## melt-quenched amorphous Hf₀.₅₇La₀.₂₅Ta₀.₁₈O₁.₉₆₅
ML-r2SCAN with HSE06's shift results
remark: a learned potential made the glass; this method failed a lab check
estimated Tauc gap: 5.16 eV

## GaGd₃O₆ (Cmc2₁)
ML-HSE06 results
estimated electronic band gap: 5.33 eV

## K2SrP2O7 (P21/c)
ML-r2SCAN results
compression modulus: 45.2 GPa

## ScSbN (R3m)
ML-r2SCAN results
intrinsic resistivity at 300 K: 29.0 μΩ cm